Surrogate-model predictions

| compound | method | remark | result |
|---|---|---|---|
| Li(110) on Mo2B(101) (CuAl2 structure) | estimated r2SCAN+rVV10 | this method has passed no lab check, and failed one on pairs that react | reversible work per unit area to separate the interface into two free surfaces 2.29 J m⁻² |
| C15 ZrW$_{2}$(110) grown on monoclinic SrGa$_{4}$O$_{7}$(001) | estimated r2SCAN+rVV10 | this method failed a lab check: work of separation | work per unit area to separate the interface into two free surfaces 2.71 J m⁻² |